Machine-learning estimates, not calculations

* FePd (101)/CoSn2 (110) interface: ML-r2SCAN+rVV10 interface separation energy 2.88 J m⁻²
* Mo (110)–PdSi (011) interface: ML-r2SCAN+rVV10 (remark: this method has passed no lab check, and failed one on pairs that react) work of interfacial separation per unit area 3.78 J m⁻²
* Fd-3m PrPt2(110) on Pnma Sb2Se3(101): ML-r2SCAN+rVV10 (remark: this method failed a lab check: work of separation) interface separation energy 1.62 J m⁻²
* Hf3AlN (001)/BaSb2O6 (11-20) interface: ML-r2SCAN+rVV10 (remark: this method failed a lab check: work of separation) interface separation energy 4.04 J m⁻²